Machine-learning estimates, not calculations

compound, symmetry, case, theory, remark, result
c-Si, -, As_Si-Li_i complex, ML-estimated HSE06, shallow levels aren't counted, transition level below conduction band (+2/0) 0.25 eV
bixbyite In2O3, -, substitutional Sr on the In site directly beside the F interstitial, ML-HSE06, shallow levels aren't counted, E_C − ε(0/-1) 1.71 eV
4H-SiC, -, Ga on the C sublattice directly beside N on the C sublattice, surrogate HSE06, shallow levels aren't counted, energy of the +1/0 transition below the conduction band bottom 2.35 eV
"Hf0.5Zr0.5O2 in hafnia's polar orthorhombic form, with Hf and Zr in alternate (001) planes", -, La_Hf-P_Hf complex, estimated HSE06, shallow levels aren't counted, charge transition level (0/-2) below the conduction band minimum 1.11 eV
rock-salt MgO, -, C_i-H_i complex, ML-estimated HSE06, shallow levels aren't counted, distance of the +1/0 level below the conduction band 2.79 eV
monoclinic HfO2, -, one Si atom in place of a host Hf atom paired with interstitial Co at nearest-neighbour distance, ML-predicted HSE06, shallow levels aren't counted, -2/-3 thermodynamic level below the CBM 0.22 eV
tetragonal SrTiO3, -, "Si atom occupying a Sr site paired with an extra, interstitial Co atom", estimated HSE06, shallow levels aren't counted, +5/+4 thermodynamic level below the CBM 2.38 eV
ZnTe, F-43m, C replacing a Te atom next to a vacancy on the Zn site, ML-predicted HSE06, shallow levels aren't counted, ε(0/-1) measured down from the conduction band edge 1.8 eV
diamond-cubic Ge, Fd-3m, nearest-neighbour pair of an interstitial Co atom and the Te_Ge substitutional defect, ML-predicted HSE06, shallow levels aren't counted, +2/+1 level below the conduction band minimum 0.26 eV
rutile SnO2, P42/mnm, S at a site normally held by O in the first coordination shell of a single O vacancy, ML-estimated HSE06, shallow levels aren't counted, ε(+4/+2) measured down from the conduction band edge 2.16 eV
"zircon, ZrSiO4", -, silver substituting for zirconium next to yttrium in place of one zirconium atom, surrogate HSE06, shallow levels aren't counted, transition level below conduction band (-1/-2) 5.44 eV
α-Al2O3, -, nearest-neighbor pair of a F atom at an interstitial site and an Ag atom occupying an Al site, ML-HSE06, shallow levels aren't counted, CBM-referenced depth of ε(+1/0) 7.5 eV
monoclinic ZrO2, -, Ti_Zr-Co_i pair, ML-estimated HSE06, shallow levels aren't counted, CBM-referenced depth of ε(+2/+1) 2.54 eV
rutile GeO2, -, N on O's site next to Ni on Ge's site, estimated HSE06, shallow levels aren't counted, depth of the +4/+3 level below the CBM 3.51 eV
hexagonal GaN, -, As on N's site next to interstitial Na, estimated HSE06, shallow levels aren't counted, charge transition level (+2/+1) below the conduction band minimum 3.18 eV